Properties predicted by machine learning for possibly hypothetical materials (not calculations).

With ML-HSE06, we obtain for substitutional scandium on the strontium site (ScSr) in rhombohedral C1 N2 O1 Sr2 in #166 (remark: further charges may be stable) a (+/0) defect level above the top of the valence band of 4.27 eV.
Calculations on interstitial F in NaHF2 in I4/mcm with ML-HSE06 (remark: further charges may be stable) yield a (+/0) defect level above the top of the valence band of 1.04 eV.